ScPd3(100)/potassium hydride (110) Schottky contact by ML-r2SCAN+rVV10 with HSE06 band edges (remark: this method failed a lab check) -> electron barrier 0.95 eV